{"formula": "Mg9V3Co2W2O20", "sg": "Ima2", "xc": "ML-hybrid DFT (HSE06)", "estimated E_gap [eV]": 1.4}
{"formula": "PtSeO", "sg": "R-3m", "xc": "ML-hybrid DFT (HSE06)", "estimated E_gap [eV]": 1.2}
{"formula": "AgTi4Te8", "sg": "R-3m", "xc": "ML-hybrid DFT (HSE06)", "estimated E_gap [eV]": 0.0}
{"formula": "NaHF2", "sg": "R-3m", "xc": "ML-DD-RSH-CAM with spin-orbit coupling", "estimated E_gap [eV]": 11.3}
{"formula": "Nb3SnTe7MoSe4", "sg": "R3m", "xc": "ML-hybrid DFT (HSE06)", "estimated E_gap [eV]": 0.0}
{"formula": "Y7Zr8VN16", "sg": "Cmcm", "xc": "ML-hybrid DFT (HSE06)", "estimated E_gap [eV]": 0.0}
{"formula": "Bi4TiGe2O12", "sg": "C2/m", "xc": "ML-hybrid DFT (HSE06)", "estimated E_gap [eV]": 3.5}
{"formula": "HgZr(AsO4)2", "sg": "P1", "xc": "ML-GW (G0W0@r²SCAN)", "estimated E_gap [eV]": 5.1}
{"formula": "Sn2Ni2O7", "sg": "Fd-3m", "xc": "ML-hybrid DFT (HSE06)", "estimated E_gap [eV]": 0.0}
{"formula": "Y4N2Se2S", "sg": "C2/m", "xc": "ML-hybrid DFT (HSE06)", "estimated E_gap [eV]": 2.1}
{"formula": "RbSnS4", "sg": "P21/c", "xc": "an ML model of an optimally tuned hybrid with spin-orbit coupling", "estimated E_gap [eV]": 3.1}
{"formula": "Al15Ge16O45(BO3)", "sg": "P3", "xc": "ML-hybrid DFT (HSE06)", "estimated E_gap [eV]": 4.9}